Calculated results with some random noise added

Task: estimate the approximate hybrid DFT (HSE06) result for Li at an interstitial site adjacent to substitutional Sn on the Hf site (Li(i)–Sn(Hf)) in monoclinic hafnium(IV) oxide in P2_1/c (remark: some electrons of Li_i(-1) may be the host's own).
Answer: binding energy E_b (energy cost of separating the pair) for E_F at the CBM 0.15 eV